Machine-learning estimates, not calculations

| Crystal | Functional | Remark | Work of separation [J m-2] |
|---|---|---|---|
| Sr(111) on LaPO4(001) (monazite structure) | estimated r²SCAN+rVV10 | this method failed a lab check: a work of adhesion's change between two substrates | 0.9 |
| R-3m SrSn2As2(0001) on P21/c MoO2(10-1) | estimated r²SCAN+rVV10 | - | 0.5 |
| rhombohedral LiRhO₂(0001) with an orthorhombic RuAs₂(001) overlayer | estimated r²SCAN+rVV10 | - | 1 |
| I4/mcm Hf2Ge(112) on I4/mmm Ca4As2O(101) | estimated r²SCAN+rVV10 | this method failed a lab check: work of separation | 1.6 |
| I4/mmm NbPd3(001) on Pm-3m LaPb3(100) | estimated r²SCAN+rVV10 | - | 2.5 |
| C15 NdPt₂(111) with a L12 CuAu₃(100) overlayer | estimated r²SCAN+rVV10 | - | 3.1 |
| hexagonal Zr₃Al₃C₅(0001) with a trigonal Co₂AlSi₂(0001) overlayer | estimated r²SCAN+rVV10 | - | 2.5 |
| antiperovskite Ti₃InN(100) with a L12 VRh₃(100) overlayer | estimated r²SCAN+rVV10 | - | 4.6 |
| defect chalcopyrite ZnIn₂Te₄(100) with a cubic TiN(100) overlayer | estimated r²SCAN+rVV10 | this method failed a lab check: work of separation | 0.6 |
| tetragonal InGaSb₂(001) [zincblende (100)] with a fcc Cu(111) overlayer | estimated r²SCAN+rVV10 | this method failed a lab check: work of separation | 1.6 |
| L12 Ni₃Si(100) with a hexagonal TaSi₂(0001) overlayer | estimated r²SCAN+rVV10 | - | 5.6 |
| orthorhombic SrZnO₂(100) with a hexagonal Pt₂Si₃(0001) overlayer | estimated r²SCAN+rVV10 | this method failed a lab check: work of separation | 1.7 |
| cubic LiBr(100) with a fcc Pd(111) overlayer | estimated r²SCAN+rVV10 | this method failed a lab check: work of separation | 0.7 |
| orthorhombic Sc₂Se₃(001) with a zinc-blende ZnTe(110) overlayer | estimated r²SCAN+rVV10 | - | 0.3 |
| hexagonal PbI₂(0001) [4H polytype] with a tetragonal CuAlSe₂(110) overlayer | estimated r²SCAN+rVV10 | - | 0.2 |
| rhombohedral Ba₂PCl(0001) with a cubic ZrIr₃(111) overlayer | estimated r²SCAN+rVV10 | this method failed a lab check: work of separation | 0.7 |
| Pnma NiGe(101) on Pnma Ni2Ge(100) | estimated r²SCAN+rVV10 | - | 3 |
| orthorhombic PdGe(011) with a hexagonal WC(101̄0) overlayer | estimated r²SCAN+rVV10 | - | 2.2 |
| palmierite-type Ba₃V₂O₈(0001) with a fcc Pd(100) overlayer | estimated r²SCAN+rVV10 | this method failed a lab check: work of separation | 0.6 |
| trigonal HfSe₂(0001) with an orthorhombic BaZnOS(110) overlayer | estimated r²SCAN+rVV10 | - | 0.5 |
| P63/mmc Hf2S(0001) on P63/mmc Mg(10-11) | estimated r²SCAN+rVV10 | - | 2.5 |
| tetragonal Nb₄O₅(100) with a hexagonal NiSb(101̄1) overlayer | estimated r²SCAN+rVV10 | - | 3 |
| rock-salt CdO(100) with an antiperovskite Ti₃AlN(100) overlayer | estimated r²SCAN+rVV10 | this method failed a lab check: work of separation | 2.4 |
| P63/m Ti3Se4(10-10) on Pm-3m Ti3InN(110) | estimated r²SCAN+rVV10 | - | 2.6 |
| fluorite ThO₂(111) with a monoclinic ZnWO₄(010) overlayer | estimated r²SCAN+rVV10 | - | 0.8 |
| tetragonal Mo₅Si₃(110) with a cubic V₃Si(100) overlayer | estimated r²SCAN+rVV10 | - | 4.4 |
| W(110) coating on LaGaO₃(010) | estimated r²SCAN+rVV10 | this method failed a lab check: a work of adhesion's change between two substrates | 2.9 |
| R-3c GaF3(01-12) on P41212 SiO2(001) | estimated r²SCAN+rVV10 | - | 2.6 |
| P63/mmc Sr(10-10) on Im-3m V(100) | estimated r²SCAN+rVV10 | - | 1.5 |
| Fd-3m LaRu2(110) on P-4m2 AlGaAs2(112) [zincblende (110)] | estimated r²SCAN+rVV10 | this method failed a lab check: work of separation | 2.3 |
| P6222 TaGe2(10-10) on R3m NiS(11-20) | estimated r²SCAN+rVV10 | - | 2.2 |
| Im-3m V(100) on Pm-3m LaAlO3(110) | estimated r²SCAN+rVV10 | this method failed a lab check: work of separation | 2 |